H<sub>4</sub>LaO<sub>5</sub> [No. 87] | ML-r2SCAN shifted to the HSE06 gap | onset of direct absorption at 1 per μm: 2.55 eV
Hf<sub>2</sub>CdCoTe<sub>2</sub>O<sub>12</sub> [No. 4] | ML-r2SCAN+U | Debye temperature of the mean phonon frequency: 705 K
RhGaSn<sub>2</sub> [No. 63] | ML-r²SCAN | interband ε2 (1.25 eV): 38.5
LiLaZr<sub>2</sub>N<sub>4</sub> [No. 63] | ML-r2SCAN shifted to the HSE06 gap | birefringence at long wavelengths: 0.175
Sc<sub>4</sub>S<sub>3</sub>Te [No. 65] | ML-r2SCAN+rVV10 | mean phonon frequency: 203 cm-1
Zn<sub>6</sub>GaFe<sub>6</sub>Sn<sub>2</sub>Pt<sub>2</sub> [No. 12] | ML-r²SCAN | longitudinal sound speed: 4.42 km/s
NbVFe<sub>2</sub>In<sub>2</sub> [No. 6] | ML-r²SCAN | elastic constant (C13): 73 GPa
CaY<sub>2</sub>(O<sub>2</sub>)(PO<sub>4</sub>)<sub>2</sub> [No. 43] | ML-r2SCAN shifted to the HSE06 gap + SOC | onset of direct absorption at 10 per μm: 6.89 eV
Sc<sub>4</sub>Nb<sub>2</sub>Al<sub>2</sub>In<sub>2</sub>O<sub>17</sub> [No. 33] | ML-r2SCAN with independent particles and HSE06's gap | Abbe number: 33.5
ZnSiAsP [No. 9] | ML-r²SCAN | hole density of states mass: 0.59 m_e
LaYRu<sub>2</sub>In [No. 44] | ML-r²SCAN | absorption of a small sphere in water (400 to 700 nm): 13.3 μm²/μm³
Pt8Ge2Au [C2/m] | ML-r²SCAN | plasmonic quality −ε1/ε2 at 633 nm: 0.34
Au<sub>2</sub>AgB<sub>2</sub> [No. 58] | ML-r²SCAN | transverse sound speed: 1.75 km/s
MgSb<sub>2</sub>Se<sub>4</sub> [No. 12], at 300 K | ML-r2SCAN+rVV10 | heat capacity weighted anharmonic linewidth percent of frequency: 2.81
BiAu<sub>8</sub>Ga<sub>2</sub> [No. 12] | ML-r²SCAN | density: 15.3 g/cm³
BaPaO<sub>3</sub>Cl [No. 62] | ML-r²SCAN | total infrared intensity: 4755 km/mol